Surrogate-model predictions for possibly hypothetical materials (not simulated directly)

Formula & Theory & Remark & VBM of AlAs0.1875P0.8125 relative to In0.25Ga0.75As0.3125P0.6875 [eV] \\
\hline
AlAs0.1875P0.8125/In0.25Ga0.75As0.3125P0.6875 on Al0.5Ga0.5P(001) & ML-HSE06+SOC & this method failed a lab check & -0.8 \\